Surrogate-model predictions

With ML-predicted HSE06, we obtain for Na on Mg's site next to Zn on Mg's site in MgO (Fm-3m) a binding energy (positive if they attract) (Fermi level at the valence band's top) of 0.5 eV.
Calculations on Re on Mo's site next to interstitial Co in 2H-MoS2 (P63/mmc) with estimated HSE06 yield a binding energy (positive if they attract) (Re_Mo(0) + Co_i(+1) → Re_Mo–Co_i(+1)) of 0 eV.
Calculations on the hydrogen-manganese pair (H_{i}–Mn_{i}) in ferroelectric orthorhombic hafnia with estimated HSE06 yield a binding energy (positive if they attract) (H_i(+1) + Mn_i(0) → H_i–Mn_i(+1)) of 0.2 eV.
Calculations on Ni on Si's site next to vanadium (V, which isn't a vacancy) on Si's site in 4H-SiC (P63mc) with ML-estimated HSE06 yield a binding energy (positive if they attract) (Fermi level at the valence band's top) of 0.06 eV.
Calculations on Mo on Al's site next to Zn on Al's site in wurtzite AlN (P63mc) with surrogate HSE06 yield a binding energy (positive if they attract) (Mo_Al(+3) + Zn_Al(-1) → Mo_Al–Zn_Al(+2)) of 1.55 eV.
With ML-predicted HSE06, we obtain for the fluorine-selenium pair (F_{S}–Se_{S}) in 2H-tungsten disulphide (P63/mmc, no. 194) a binding energy (positive if they attract) (F_S(+1) + Se_S(0) → F_S–Se_S(+1)) of 0.05 eV.
With ML-estimated HSE06, we obtain for interstitial sodium neighboring interstitial vanadium in monoclinic gallium(III) oxide a binding energy (positive if they attract) (Na_i(+1) + vanadium_i(+3) → Na_i–vanadium_i(+4)) of -0.85 eV.
Calculations on the phosphorus-fluorine pair (P_{C}–F_{i}) in cubic diamond (carbon) with estimated HSE06 yield a binding energy (positive if they attract) (Fermi level at the valence band's top) of 0.97 eV.
Calculations on the silver-oxygen pair (Ag_{Si}–O_{i}) in α-quartz silicon dioxide (P3221, no. 154) with ML-predicted HSE06 yield a binding energy (positive if they attract) (Ag_Si(-3) + O_i(-2) → Ag_Si–O_i(-5)) of -2.51 eV.
With ML-estimated HSE06, we obtain for the calcium-potassium pair (Ca_{Al}–K_{i}) in zinc-blende aluminum arsenide (F-43m, no. 216) a binding energy (positive if they attract) (between neutral defects) of 2.43 eV.
With surrogate HSE06, we obtain for the titanium-copper pair (Ti_{La}–Cu_{i}) in hexagonal lanthana a binding energy (positive if they attract) (Ti_La(+1) + Cu_i(+1) → Ti_La–Cu_i(+2)) of 0.52 eV.
With estimated HSE06, we obtain for the calcium-niobium pair (Ca_{La}–Nb_{La}) in rhombohedral LAO a binding energy (positive if they attract) (between neutral defects) of 3.91 eV.
Calculations on Sc on Si's site next to interstitial K in beta-Si3N4 (P63/m) with surrogate HSE06 yield a binding energy (positive if they attract) (between neutral defects) of 5.84 eV.
With ML-estimated HSE06, we obtain for the lithium-scandium pair (Li_{Hf}–Sc_{Hf}) in HZO (Pc, no. 7) (ordered alloy) a binding energy (positive if they attract) (Li_Hf(-3) + Sc_Hf(-1) → Li_Hf–Sc_Hf(-4)) of -0.38 eV.
With ML-estimated HSE06, we obtain for P on Si's site next to S on O's site in Si2N2O (Cmc21) a binding energy (positive if they attract) (P_Si(-1) + S_O(0) → P_Si–S_O(-1)) of 1.35 eV.
With ML-estimated HSE06, we obtain for the potassium-sodium pair (K_{i}–Na_{i}) in wurtzite gallium(III) nitride a binding energy (positive if they attract) (between neutral defects) of -0.31 eV.
With surrogate HSE06, we obtain for the fluorine-iron pair (F_{i}–Fe_{i}) in c-silicon a binding energy (positive if they attract) (F_i(-1) + Fe_i(+1) → F_i–Fe_i(0)) of 1 eV.
Calculations on the aluminum-chromium pair (Al_{Zr}–Cr_{i}) in zirconium orthosilicate (I41/amd, no. 141) with ML-HSE06 yield a binding energy (positive if they attract) (Al_Zr(-1) + Cr_i(+3) → Al_Zr–Cr_i(+2)) of 2.4 eV.
With ML-HSE06, we obtain for the gallium-fluorine pair (Ga_{Cd}–F_{i}) in zinc-blende cadmium telluride (F-43m, no. 216) a binding energy (positive if they attract) (Fermi level at mid-gap) of 0.46 eV.
With estimated HSE06, we obtain for the carbon-gallium pair (C_{O}–Ga_{O}) in cubic cerium dioxide a binding energy (positive if they attract) (Fermi level at mid-gap) of 0.53 eV.
With ML-HSE06, we obtain for Nb on Ga's site next to P on O's site in InGaZnO4 (P2/m) (an ordered alloy) a binding energy (positive if they attract) (Nb_Ga(+2) + P_O(+3) → Nb_Ga–P_O(+5)) of -1.39 eV.
With ML-estimated HSE06, we obtain for the lithium-chlorine pair (Li_{Al}–Cl_{i}) in θ-aluminum oxide a binding energy (positive if they attract) (Li_Al(+1) + Cl_i(+2) → Li_Al–Cl_i(+3)) of 1.54 eV.
With ML-estimated HSE06, we obtain for the hafnium-tellurium pair (Hf_{Ge}–Te_{Ge}) in diamond-cubic germanium (Fd-3m, no. 227) a binding energy (positive if they attract) (Hf_Ge(0) + Te_Ge(+2) + 2 e⁻ → Hf_Ge–Te_Ge(0)) of 0.3 eV.
Calculations on the arsenic-indium pair (As_{Se}–In_{Zn}) in zinc-blende ZnSe with ML-predicted HSE06 yield a binding energy (positive if they attract) (As_Se(-1) + In_Zn(+1) → As_Se–In_Zn(0)) of 0.7 eV.